# Machine-learning estimates (not simulated directly)

ML-r2SCAN run on BaLi2O2 [P-3m1] finished: modulus of rigidity = 42 GPa